Rough figures, taken from calculations and perturbed at random

Compound  Symmetry  Case  Functional  E_bind for (Nb_Hf–Si_Hf) (q = +2) formed from Nb_Hf (q = +1) + Si_Hf (q = +1) (> 0 is attractive) [eV]
monoclinic hafnium oxide  P2_1/c  Nb-Si pair (Nb_Hf–Si_Hf)  approximate HSE06 hybrid DFT  0.16